Task: estimate the ML-r2SCAN with HSE06 band edges result for Au on N's site in Ga3AlN4 in P-43m (in the growth that favours it most) (remark: further charges may be stable).
Answer: defect formation energy E^f for a mid-gap Fermi level 5.76 eV

Task: estimate the ML-r2SCAN with HSE06 band edges result for N on S's site in Sc2S3 in C2/m (in the growth that favours it most) (remark: further charges may be stable).
Answer: defect formation energy E^f for a mid-gap Fermi level 1.54 eV

Q: What does ML-r2SCAN+rVV10 with HSE06 band edges give for the Li(Zn) defect in Zn3MgSe4 in Fdd2 (in the growth that favours it most) (remark: further charges may be stable)?
A: The defect formation energy E^f for a mid-gap Fermi level is 0.03 eV.

Q: What does an ML model of the study of a defect (r2SCAN, against HSE06's band edges) give for interstitial Mn in Gd12SnO20 in I23 (remark: further charges may be stable)?
A: The E_form (mid-gap Fermi level, growth conditions favoring the defect) is 1.80 eV.